Machine-learning estimates, not calculations

monoclinic hafnium oxide (space group P2_1/c, no. 14), Li-Li pair (Li_Hf–Li_i) / ML-predicted HSE06 / binding energy (positive if they attract) (Li_Hf(+1) + Li_i(+1) → Li_Hf–Li_i(+2)): 0.49 eV
4H-SiC (space group P63mc), Ag on Si's site next to interstitial O / ML-HSE06 / binding energy (positive if they attract) (Ag_Si(-1) + O_i(0) → Ag_Si–O_i(-1)): 1.11 eV